Learned estimates of DFT results for real and hypothetical materials (not simulated directly).

ML-r²SCAN gives SrTaO₂ (strontium tantalum oxide) (R-3) a cohesive energy per atom of 6.4 eV atom⁻¹. ML-r²SCAN gives LuZr₂V₃B₃ (lutetium zirconium vanadium boride) (Pmm2) a cohesive energy per atom of 5.9 eV atom⁻¹.